Surrogate-model predictions

Formula & Method & Work per unit area to separate the interface into two free surfaces [J m⁻²] \\
\hline
cubic ScNiSb (110)/monoclinic ZrSe$_3$ (001) & surrogate r²SCAN+rVV10 & 1.09 \\